Estimated by a model fitted to DFT

According to ML-predicted r2SCAN+rVV10, the Ga(001)/Gd$_{2}$BiO$_{2}$(103) interface has a work of separation of 1.07 J m⁻².
According to ML-predicted r2SCAN+rVV10, Cmcm HfGe2(010) on Fm-3m CdF2(110) (remark: this method failed a lab check: work of separation) has a work of separation of 1.74 J m⁻².
At the ML-predicted r2SCAN+rVV10 level, P4/nmm CaHCl(001) on P4/nmm WO3(001) shows a work of separation of 0.51 J m⁻².
At the ML-predicted r2SCAN+rVV10 level, the Re(0001)/trigonal GeO$_{2}$(01$\bar{1}$1) interface (remark: this method failed a lab check: work of separation) shows a work of separation of 2.97 J m⁻².